# Surrogate-model predictions (not calculations)

Calculations on a neutral vacancy on the Mo sublattice (V_Mo) in triclinic Ca2Mo3Rh4O14 [P-1, No. 2] (molybdenum chemical potential at its upper limit) with ML-r2SCAN meta-GGA yield a formation energy of 3.76 eV.
With ML-r2SCAN meta-GGA, we obtain for a neutral vacancy on the O sublattice (V_O) in triclinic Mg3Zn9Ni12O44 [P-1, No. 2] (oxygen chemical potential at its upper limit) a formation energy of 0.07 eV.
Calculations on a neutral O vacancy in LaNiON [P4/nmm] (O-rich) with ML-r2SCAN meta-GGA yield a formation energy of 4.94 eV.
With ML-r2SCAN meta-GGA, we obtain for a neutral vacancy on the Ta sublattice (V_Ta) in trigonal NaTa6Ga2C5 [P3m1, No. 156] (tantalum chemical potential at its upper limit) a formation energy of 3.49 eV.
With ML-r2SCAN meta-GGA, we obtain for a neutral vacancy on the Ge sublattice (V_Ge) in hexagonal Fe2SnGe [P6mm, No. 183] (germanium chemical potential at its upper limit) a formation energy of 1.57 eV.
Calculations on a neutral Bi vacancy in ScBi2O4 [Fd-3m] (Bi-rich) with ML-r²SCAN+U yield a formation energy of -0.78 eV.
With ML-r2SCAN meta-GGA, we obtain for a neutral vacancy on the As sublattice (V_As) in monoclinic B9AsS3O12 [C2/c, No. 15] (arsenic chemical potential at its upper limit) a formation energy of 2.98 eV.
Calculations on a neutral O vacancy in Ta3NbO4(VO4)4 [P21] (O-rich) with ML-r2SCAN meta-GGA yield a formation energy of 3.47 eV.